Machine-learning estimates, not calculations

monoclinic HfO2, Ca atom occupying a Hf site beside Be replacing a Hf atom | estimated HSE06 | energy lowering upon pairing, Be_Hf(-1) + Ca_Hf(0) → Be_Hf–Ca_Hf(-1) 1.77 eV
monoclinic Ga2O3, P on Ga's site next to Ti on Ga's site | ML-predicted HSE06 | binding energy of the pair in charge state +3 -0.5 eV
wurtzite AlN (P63mc), substitutional Mn on the Al site as a nearest neighbour of the O_i defect | estimated HSE06 | fixed-charge binding energy (q = 0) 0.86 eV
alpha-quartz SiO2, P_O-V_O pair | estimated HSE06 (remark: shallow levels aren't counted) | charge transition level (+3/+2) below the conduction band minimum 7.29 eV
monoclinic ZrO2, Zr interstitial with Ge occupying one Zr site as its nearest neighbour | ML-HSE06 | charge-conserving binding energy for Ge_Zr(-2) + Zr_i(+2) → Ge_Zr–Zr_i(0) 2.27 eV
zinc-blende GaAs, first-neighbour pair formed by Al occupying one Ga site and S occupying one As site | surrogate HSE06 | fixed-charge binding energy for Al_Ga(0) + S_As(+1) → Al_Ga–S_As(+1) 0.07 eV
BN (F-43m), V_N-F_i complex | ML-estimated HSE06 (remark: shallow levels aren't counted) | E(+1/0) − E_VBM 2.06 eV
θ-Al2O3, N on O's site next to Sc on Al's site | estimated HSE06 | binding energy (attraction positive) for N_O(+3) + Sc_Al(0) → N_O–Sc_Al(+3) -0.05 eV